# Output of a DFT surrogate for materials that may not exist (not calculations)

Within ML-r2SCAN, La5Sn6Hg6Rh2 (space group #191) is found to have an electrical resistivity at 300 K of 88 micro-ohm cm.

BaInGe (space group #194) was studied in ML-r2SCAN, where its electrical resistivity at 300 K equals 131 micro-ohm cm.

Within ML-r2SCAN, Ti5ZrC4 (space group C2/m) is found to have an electrical resistivity at 300 K of 68 micro-ohm cm.

Within ML-r2SCAN, Lu2Pd3Si5 (space group #71) is found to have an electrical resistivity at 300 K of 41.2 micro-ohm cm.

NbNiP2 (space group #62) was studied in ML-r2SCAN, where its electrical resistivity at 300 K equals 38.2 micro-ohm cm.

Within ML-r2SCAN, Y2ZrIn (space group #225) is found to have an electrical resistivity at 300 K of 82 micro-ohm cm.

Within ML-r2SCAN, Ba2MgSn2C2 (space group P21/m) is found to have an electrical resistivity at 300 K of 37.3 micro-ohm cm.

Sc7Al6Ni2Au (space group #102) was studied in ML-PBEsol, where its electrical resistivity at 300 K equals 47 micro-ohm cm.

Within ML-r2SCAN, TiAlAsAu3 (space group Cc) is found to have an electrical resistivity at 300 K of 79 micro-ohm cm.

CuTePd10W3 (space group #10) was studied in ML-r2SCAN, where its electrical resistivity at 300 K equals 39.3 micro-ohm cm.

Hf2ZrFe4As4 (space group #6) was studied in ML-r2SCAN, where its electrical resistivity at 300 K equals 130 micro-ohm cm.

Within ML-r2SCAN, Nb5Pd4P4 (space group #87) is found to have an electrical resistivity at 300 K of 73 micro-ohm cm.

Zr4ThAs5 (space group #71) was studied in ML-r2SCAN, where its electrical resistivity at 300 K equals 34.0 micro-ohm cm.

MnCu3P2 (space group #99) was studied in ML-PBEsol + SOC, where its electrical resistivity at 300 K equals 34.3 micro-ohm cm.

Within ML-r2SCAN, Sc3Be3Ni7Sn4Ru6 (space group P-3m1) is found to have an electrical resistivity at 300 K of 29.5 micro-ohm cm.

Within ML-r2SCAN, ZrV2TcPt3 (space group #221) is found to have an electrical resistivity at 300 K of 49 micro-ohm cm.

La2N (space group #136) was studied in ML-r2SCAN, where its electrical resistivity at 300 K equals 70 micro-ohm cm.

Ti6VMn2 (space group #6) was studied in ML-r2SCAN, where its electrical resistivity at 300 K equals 108 micro-ohm cm.

Lu2Ti5GaNiAu3 (space group P2/m) was studied in ML-r2SCAN, where its electrical resistivity at 300 K equals 93 micro-ohm cm.

Ti5As8 (space group C2/m) was studied in ML-r2SCAN, where its electrical resistivity at 300 K equals 63 micro-ohm cm.

Within ML-PBEsol, Sr3CaSi5P5 (space group #65) is found to have an electrical resistivity at 300 K of 49 micro-ohm cm.

Within ML-r2SCAN, Mg2ZnAl3 (space group R-3m) is found to have an electrical resistivity at 300 K of 7.6 micro-ohm cm.

Bi2NiTe (space group #166) was studied in ML-PBEsol + SOC, where its electrical resistivity at 300 K equals 26.8 micro-ohm cm.

Within ML-PBEsol + SOC, MnPdTe2 (space group #16) is found to have an electrical resistivity at 300 K of 81 micro-ohm cm.